Predictions of a model fitted to DFT for materials that may not exist (not calculations):

[ML-DFT-r2SCAN] NaAgZrSeS2 (space group Cmcm, #63): effective mass of a hole (m*_h) = 0.5 m0
[ML-DFT-r2SCAN] TaNi2Ga on CdTe(001): interfacial energy per unit area (γ_int) = 0.9 J m⁻²
[ML-HSE06 on a learned potential's paths] Ca2Hf7O16 (space group R-3, #148), Ca vacancy hopping, ion charge: 2, path: the easiest: E_mig = 1.3 eV
[ML-DFT-r2SCAN] Y6Ge3O14 (space group P3), Ge and Y on each other's sites, charge: 0: formation energy of a close antisite pair = 2.1 eV